Values estimated by a neural network for possibly hypothetical materials

We ran ML-r²SCAN + SOC on Lu2Zn2O5 in Pnma and found that its k-linear conduction-band spin-splitting coefficient is 0.000 eV Å.
We ran ML-r²SCAN + SOC on monoclinic Ba2NH in C2/c and found that its k-linear conduction-band spin-splitting coefficient is 0.000 eV Å.
When trigonal Sr2SeF2 in P-3m1 is calculated with ML-r²SCAN + SOC, the k-linear conduction-band spin-splitting coefficient is 0.000 eV Å.
We ran ML-r²SCAN + SOC on orthorhombic Ba2Ga6O11 in Pnnm and found that its k-linear conduction-band spin-splitting coefficient is 0.000 eV Å.
We ran ML-r²SCAN + SOC on tetragonal Hf3Ni4Bi4 in I-42m and found that its k-linear conduction-band spin-splitting coefficient is 0.372 eV Å.
When Cs2PbS2 in P21/c is calculated with ML-r²SCAN + SOC, the k-linear conduction-band spin-splitting coefficient is 0.000 eV Å.
When orthorhombic CuK2PrO5 in Immm is calculated with ML-r²SCAN + SOC, the k-linear conduction-band spin-splitting coefficient is 0.000 eV Å.
We ran ML-r²SCAN + SOC on cubic Ba3TeSe4 in Pm-3m and found that its k-linear conduction-band spin-splitting coefficient is 0.000 eV Å.